Surrogate-model predictions

Q: What does estimated r²SCAN+rVV10 give for As2Te3 (201) (C2/m) grown on CsCl (110) (Pm-3m)?
A: The W_sep is 0.19 J/m².

Task: estimate the estimated r²SCAN+rVV10 result for HfRu (110) (Pm-3m) grown on CdF2 (110) (Fm-3m) (remark: this method failed a lab check: work of separation).
Answer: W_sep 2.52 J/m²

Task: estimate the estimated r²SCAN+rVV10 result for Mo3Al2C (100) (P4132) grown on SrWO4 (101) (I41/a) (remark: this method failed a lab check: work of separation).
Answer: W_sep 0.95 J/m²

Task: estimate the estimated r²SCAN+rVV10 result for R-3 Y6WO12(01-12) on Pn-3m Ag2O(110).
Answer: W_sep 1.37 J/m²

Q: What does estimated r²SCAN+rVV10 give for Ga2O3 (100) (C2/m) grown on Li2S (110) (Fm-3m)?
A: The W_sep is 0.79 J/m².

Q: What does estimated r²SCAN+rVV10 give for Pb (110) (Fm-3m) grown on Fe (111) (Im-3m)?
A: The W_sep is 2.64 J/m².

Task: estimate the estimated r²SCAN+rVV10 result for HfMo2 (110) (Fd-3m) grown on W (110) (Im-3m).
Answer: W_sep 5.39 J/m²

Q: What does estimated r²SCAN+rVV10 give for FePt (001) (P4/mmm) grown on FeB (210) (Pnma)?
A: The W_sep is 4.52 J/m².